Er₃Ta₂Cu₁₄Pd₇ in P-6m2 was studied in ML-r²SCAN (remark: without LO-TO splitting), where its highest zone-center phonon frequency equals 263 cm⁻¹.
Within ML-r2SCAN+rVV10, BeGa2Te2 in I-4m2 (remark: without LO-TO splitting) is found to have a highest zone-center phonon frequency of 527 cm⁻¹.
Co₃MnO₈ in P6₃mc was studied in ML-r2SCAN+U (remark: without LO-TO splitting), where its highest zone-center phonon frequency equals 747 cm⁻¹.
Ca₃Y₂Hf₃Sc₄Se₁₈ in P4/mmm was studied in ML-r2SCAN+rVV10 (remark: without LO-TO splitting), where its highest zone-center phonon frequency equals 290 cm⁻¹.
Within ML-r2SCAN+rVV10, LiTe₃O₃N₃H₃Cl in R3m (remark: without LO-TO splitting) is found to have a highest zone-center phonon frequency of 3505 cm⁻¹.
NaSc(AsO₄)F in C2/c was studied in ML-r²SCAN (remark: without LO-TO splitting), where its highest zone-center phonon frequency equals 889 cm⁻¹.
ZnInGaSe₃S in P1 was studied in ML-r2SCAN+rVV10 (remark: without LO-TO splitting), where its highest zone-center phonon frequency equals 327 cm⁻¹.
AgPtRhO₆ in P-31c was studied in ML-r²SCAN (remark: without LO-TO splitting), where its highest zone-center phonon frequency equals 610 cm⁻¹.
AgHg₂BS₄ in I-42m was studied in ML-r2SCAN+rVV10 (remark: without LO-TO splitting), where its highest zone-center phonon frequency equals 589 cm⁻¹.
Within ML-r2SCAN+rVV10, PtGeS₃ in C2/m (remark: without LO-TO splitting) is found to have a highest zone-center phonon frequency of 437 cm⁻¹.
Within ML-r2SCAN+rVV10, CsRb₃Ag₂Bi₂ in Pm (remark: without LO-TO splitting) is found to have a highest zone-center phonon frequency of 171 cm⁻¹.
GaVO₄ in P-1 was studied in ML-r²SCAN (remark: without LO-TO splitting), where its highest zone-center phonon frequency equals 992 cm⁻¹.
Within ML-r²SCAN, Zn₂SiB₂O₇ in P-42₁m (remark: without LO-TO splitting) is found to have a highest zone-center phonon frequency of 1147 cm⁻¹.
Within ML-r2SCAN+rVV10, C₁₀H₁₂N₆O₂ in P2₁/c (remark: without LO-TO splitting) is found to have a highest zone-center phonon frequency of 3387 cm⁻¹.
Within ML-r²SCAN, Ba₄GaTaO₈ in Cmmm (remark: without LO-TO splitting) is found to have a highest zone-center phonon frequency of 746 cm⁻¹.
Within ML-HSE06, BaC₂O₅ in Pna2₁ (remark: without LO-TO splitting) is found to have a highest zone-center phonon frequency of 1755 cm⁻¹.
ordered BeSe₀.₂S₀.₈ in I-4 was studied in ML-r2SCANh (remark: without LO-TO splitting), where its highest zone-center phonon frequency equals 633 cm⁻¹.
Within ML-r2SCAN+rVV10, Na2Li4Sn2Se7 in C2/c (remark: without LO-TO splitting) is found to have a highest zone-center phonon frequency of 364 cm⁻¹.
Within ML-r²SCAN, Ac9Sb4PO13 in R3 (remark: without LO-TO splitting) is found to have a highest zone-center phonon frequency of 575 cm⁻¹.
Within ML-r2SCAN+U, NiP₂O₆ in C2/c (remark: without LO-TO splitting) is found to have a highest zone-center phonon frequency of 1282 cm⁻¹.
Within ML-r²SCAN, Zn7Ga15Ge8As7P22 in P212121 (remark: without LO-TO splitting) is found to have a highest zone-center phonon frequency of 393 cm⁻¹.
Within ML-r2SCAN+U, InWOF₂ in P4/mmm (remark: without LO-TO splitting) is found to have a highest zone-center phonon frequency of 587 cm⁻¹.
Within ML-r²SCAN, Sr₂Ga₂Te₅ in C2/m (remark: without LO-TO splitting) is found to have a highest zone-center phonon frequency of 228 cm⁻¹.
Within ML-r²SCAN, Na3MoO4F in P4/nmm (remark: without LO-TO splitting) is found to have a highest zone-center phonon frequency of 931 cm⁻¹.